Surrogate-model predictions for real and hypothetical materials (not calculations)

| Formula | Space group | System | Theory | Remark | Result |
|---|---|---|---|---|---|
| (111)-oriented plutonium dioxide surface | Fm-3m, #225 | - | ML-RPBE | - | RPBE adsorption energy of O 2.8 eV |
| Ba3Sr3Li4P4Cl8O14 | P-1 | - | ML-hybrid DFT (HSE06) | - | estimated energy band gap 6.8 eV |
| Co7 F16 Na1 | C2, #5 | - | ML-r2SCAN+U | - | incompressibility 91 GPa |
| As2 Cu1 Sr1 | Cmcm, #63 | - | ML-PBEsol + SOC | - | room-temperature resistivity 24 μΩ-cm |
| (21-34)-oriented As3 La8 Pd1 Te4 surface | R-3m, #166 | - | ML-r2SCAN+rVV10 | - | surface energy 0.8 J/m^2 |
| Ir with I in solid solution (800 K) | - | - | ML-DFT (r2SCAN) | - | GB segregation free energy -1.8 eV |
| Sb4 Se3 | R-3m, #166 | - | ML-optB86b-vdW | - | formation energy -0.2 eV/atom |
| cuprous aluminate | R-3m, #166 | Cu interstitial migration, ion charge: 1, path: the easiest | ML-HSE06 on a learned potential's paths | - | migration barrier 0.2 eV |
| 4H SiC (11-20) covered by Y2C (0001) | - | - | ML-r2SCAN+rVV10 with HSE06 band edges | this method failed a lab check | n-type Schottky barrier height 1.8 eV |
| Sr6CuAu | C2/m | - | ML-r2SCAN+rVV10 | - | incompressibility 17 GPa |
| MgGeN2 (120) covered by InGaAs2 (100) [zincblende (110)] | - | - | ML-r2SCAN+rVV10 with HSE06 band edges | - | hole barrier from the film into the substrate 1.8 eV |
| scheelite-type LiYF4 (112)–La (111) interface | - | - | ML-r2SCAN+rVV10 with HSE06 band edges | - | n-type Schottky barrier height 2.6 eV |
| Au1 Bi1 W5 | R3m, #160 | - | ML-DFT (r2SCAN) | - | plasma frequency ωp 3.7 eV |
| TiO2-terminated cubic perovskite-type BaTiO3 (001)–Os (0001) interface | - | - | ML-r2SCAN+rVV10 | this method failed a lab check | interface separation energy 2.0 J/m^2 |
| Ca5Au2 in contact with O-terminated diamond (001) | - | - | ML-DFT (r2SCAN) | - | specific interface energy γi -4.6 J/m^2 |
| Ge32Ga24S44 glass | - | - | ML-hybrid DFT (HSE06) | a learned potential made the glass | estimated band gap excluding tail states 2.1 eV |